Compound, Symmetry, System, Functional, Remark, Result
Fddd TiSi2(010) on P-62m SrAs(10-10), -, -, ML-r2SCAN+rVV10, this method failed a lab check, work of separation W_sep 1.59 J/m2
triclinic ZrTi₂Pt₄Sb₄, No. 2, -, ML-r2SCAN, -, average electron effective mass 1.26 mₑ
WSi₂(110)/1L WSe₂ contact, -, -, ML-r2SCAN+rVV10, -, rigid work of separation 0.67 J/m2
ZnₓCd₁₋ₓTe (x = 0.5)/Al₀.₅Ga₀.₅As₀.₁₂₅Sb₀.₈₇₅ heterojunction grown on GaAs(001), -, -, ML-HSE06 + SOC, this method failed a lab check, VBM of Zn₀.₅Cd₀.₅Te relative to Al₀.₅Ga₀.₅As₀.₁₂₅Sb₀.₈₇₅ -0.41 eV
CdSe(000-1)–Hf₂Pd interface, -, -, ML-r2SCAN, -, interfacial energy γ -0.21 J/m2
hexagonal La₂NiIn₂As₃ (11-20), No. 187, -, ML-r2SCAN+rVV10, -, vacuum work function 3.75 eV
PuIr2Si2, P4/nmm, "neutral Si vacancy, Si-rich", ML-r2SCAN, -, ΔEf 2.54 eV
TlBiTe₂(0001)/AlGaAs₂(112) [zincblende (110)] interface, -, -, ML-r2SCAN+rVV10, this method failed a lab check, work of separation W_sep 0.31 J/m2
monoclinic Zr₂TaSe₆ (001), No. 12, -, ML-r2SCAN+rVV10, -, specific surface energy 0.16 J/m2
orthorhombic K₂RuONI₅, No. 62, -, ML-r2SCAN+rVV10, -, average electron effective mass 1.19 mₑ
Ag(110)/AlGa₃N₄(010) [wurtzite (11-20)] interface, -, -, ML-r2SCAN+rVV10 with HSE06 band edges, this method failed a lab check, ΦBn 1.50 eV
tetragonal NdCu₂P₂, No. 129, "neutral copper vacancy (V_Cu), under copper-rich conditions", ML-r2SCAN, -, ΔEf 0.10 eV
crystalline TaTiRh2 on amorphous HfO2, -, -, ML-r2SCAN, a learned potential made the glass; this method failed a lab check, effective work function (EWF) 3.97 eV
triclinic C₂₀H₁₄Br₄N₆O₆, No. 2, -, ML-r2SCAN+rVV10, -, predicted band gap 2.16 eV
monoclinic CuAgPtCl₆, No. 5, -, ML-r2SCAN+rVV10, -, mh 3.5 mₑ
NaI(100)/Ba₂ZnAs₂(010) stack, -, -, ML-r2SCAN+rVV10 with HSE06 band edges, -, VBM of NaI relative to Ba₂ZnAs₂ -2.54 eV
orthorhombic Y₃IrPt₂In₂Zn, No. 38, -, ML-r2SCAN, -, predicted band gap 0.00 eV
tetragonal Cr₂Cd₃Cu₁₁Se₁₃, No. 123, -, ML-r2SCAN+rVV10, -, E_f -0.32 eV/atom
amorphous Pr0.5Ge0.5O1.07N0.46 on GaN, -, -, ML-r2SCAN with hybrid band edges, a learned potential made the glass; this method failed a lab check; 4f levels left out, CBM of Pr₀.₅Ge₀.₅O₁.₀₇N₀.₄₆ relative to GaN 1.08 eV
monoclinic Mn₂CuPt₄, No. 12, -, ML-r2SCAN, -, bulk elastic modulus 195 GPa
triclinic Li₂AgP₄O₁₂, No. 2, temperature: 300, ML-r2SCAN, -, "Tr(κL)/3 of the isotopically pure material at room temperature (BTE, r2SCAN functional) 1.66 W/m·K"
amorphous Ta57Mo37Nb6 oxide, -, -, ML-r2SCAN+rVV10, a learned potential made the glass, E 66 GPa
AgGaTe₂(110)/hexagonal CdSe(11-20) interface, -, -, ML-r2SCAN+rVV10, this method failed a lab check, work of separation W_sep 0.59 J/m2
hexagonal Rh₄In₂O, No. 191, -, ML-r2SCAN, -, modulus of rigidity 61 GPa
AlPt on an a-HfSiO₄ substrate, -, -, ML-r2SCAN, a learned potential made the glass; this method failed a lab check, effective work function (EWF) 4.37 eV
tetragonal Ho₂BiPdAu (110), No. 76, -, ML-r2SCAN, -, vacuum work function 3.77 eV
orthorhombic TiSnTe₄ (021), No. 36, -, ML-r2SCAN+rVV10, -, specific surface energy 0.26 J/m2
Al(001) on ScN(001) (rock salt structure), -, -, ML-r2SCAN+rVV10 with HSE06 band edges, -, ΦBn -0.41 eV
monoclinic Cs₃ScTe₃ (11-1), No. 12, -, ML-r2SCAN, -, ionization energy 3.83 eV
KOsBr6, R-3m, -, ML-HSE06, -, predicted band gap 1.42 eV
triclinic KNa₃Li₂AlAs₃, No. 2, -, ML-HSE06, -, predicted band gap 1.69 eV
non-crystalline Si₀.₈₉Nb₀.₀₅Al₀.₀₄B₀.₀₂OxNy (N/(N+O) = 0.41), -, -, ML-r2SCAN+rVV10, a learned potential made the glass, ρ 2.81 g/cm³